Surrogate-model predictions

crystal & functional & remark & work of separation [J/m²] \\
\hline
body-centered cubic Li(100) covered by tetragonal Nb3Si2(100) & ML-predicted r²SCAN+rVV10 & - & 2.22 \\
Ti-terminated 312 MAX-structured Ti3AlC2(0001) covered by Pb(001) & ML-predicted r²SCAN+rVV10 & this method has passed no lab check, and failed one on pairs that react & 2.47 \\